Values estimated by a neural network for known or invented materials (not first-principles results):

[ML-HSE06] C31H41BrCuN5O in P1: estimated least direct gap = 3.6 eV